Machine-learning estimates, not calculations

When PtSb(10-10) [P6_3/mmc] on a CuS(0001) [P6_3/mmc] substrate is calculated with ML-predicted r2SCAN+rVV10, the W_sep is 0.93 J/m2.
We ran ML-predicted r2SCAN+rVV10 on V3Sb(110) [Pm-3n] on a V3Ge(100) [Pm-3n] substrate and found that its W_sep is 5.31 J/m2.
When ThN(111) [Fm-3m] on a Cu(111) [Fm-3m] substrate is calculated with ML-predicted r2SCAN+rVV10, the W_sep is 3.26 J/m2.
When I-42m V3S(100) on F-43m InSb(100) is calculated with ML-predicted r2SCAN+rVV10 (remark: this method failed a lab check: work of separation), the W_sep is 2.28 J/m2.
When InBi(102) [P4/nmm] on a Zr3AlN(021) [Cmcm] substrate is calculated with ML-predicted r2SCAN+rVV10, the W_sep is 2.18 J/m2.
We ran ML-predicted r2SCAN+rVV10 on TiB2(0001) [P6/mmm] on a Pd3S(001) [Cmcm] substrate and found that its W_sep is 4.76 J/m2.
When TiB(001) [Pnma] on a SrMg2N2(0001) [P-3m1] substrate is calculated with ML-predicted r2SCAN+rVV10 (remark: this method failed a lab check: work of separation), the W_sep is 2.28 J/m2.
When Nb(111) [Im-3m] on a LaMg3(111) [Fm-3m] substrate is calculated with ML-predicted r2SCAN+rVV10, the W_sep is 2.81 J/m2.
When I4/mcm SrS2(001) on I41/amd ZrSiO4(110) is calculated with ML-predicted r2SCAN+rVV10, the W_sep is 0.91 J/m2.
We ran ML-predicted r2SCAN+rVV10 on Pnnm NiSb2(101) on I4/mmm Sr3Ti2O7(001) (remark: this method failed a lab check: work of separation) and found that its W_sep is 0.53 J/m2.
We ran ML-predicted r2SCAN+rVV10 on SmRh(111) [Pm-3m] on a TaN(11-20) [P-6m2] substrate and found that its W_sep is 3.65 J/m2.
When PbClF(001) [P4/nmm] on a LaVO4(010) [P2_1/c] substrate is calculated with ML-predicted r2SCAN+rVV10, the W_sep is 0.46 J/m2.